Neural-network predictions for real and hypothetical materials (not calculations).

Pb(001)/B2O3(01−11) stack / ML-r2SCAN+rVV10 (remark: this method failed a lab check) / work of separation: 0.2 J/m²
tetragonal La4Zn3Cr9Co4Ni36 (211) surface (#99) / ML-DFT-r2SCAN / work function: 4.0 eV